Estimated by a model fitted to DFT

surrogate r²SCAN+rVV10 run on Pm-3m CoGa(110) on P63/mmc MoS2(0001) (remark: this method failed a lab check: work of separation) finished: work of separation = 0.7 J/m²
surrogate r²SCAN+rVV10 run on orthorhombic Pd7Se4(100)/orthorhombic AlGaN2(100) [wurtzite (11-20)] (remark: this method failed a lab check: work of separation) finished: work of separation = 1.7 J/m²
surrogate r²SCAN+rVV10 run on hexagonal ScTe(10-13)/W(110) (Im-3m) finished: work of separation = 2.7 J/m²
surrogate r²SCAN+rVV10 run on orthorhombic ZrPtGe(001)/cubic YSe(100) finished: work of separation = 2 J/m²
surrogate r²SCAN+rVV10 run on hexagonal Hf5Ge3(10-10)/tetragonal Pd4S(100) finished: work of separation = 4.7 J/m²
surrogate r²SCAN+rVV10 run on Re(0001) on Sr-ended SrMoO3(001) (cubic perovskite structure) (remark: this method has passed no lab check, and failed one on pairs that react) finished: work of separation = 1.3 J/m²
surrogate r²SCAN+rVV10 run on orthorhombic Ti3B4(001)/rhombohedral CuInO2(11-20) (remark: this method failed a lab check: work of separation) finished: work of separation = 2.7 J/m²
surrogate r²SCAN+rVV10 run on Fm-3m Cu(110) on Pm-3m YbHg(110) finished: work of separation = 2.7 J/m²
surrogate r²SCAN+rVV10 run on hexagonal TiB2(10-11)/orthorhombic YGe(010) finished: work of separation = 2.7 J/m²
surrogate r²SCAN+rVV10 run on cubic TmAu(110)/tetragonal WSi2(110) finished: work of separation = 3 J/m²
surrogate r²SCAN+rVV10 run on P63/mmc Sr(10-11) on P42/mnm GeO2(110) (remark: this method failed a lab check: work of separation) finished: work of separation = 2.2 J/m²
surrogate r²SCAN+rVV10 run on orthorhombic Ca2Si(011)/cubic ZrCoBi(110) finished: work of separation = 1.5 J/m²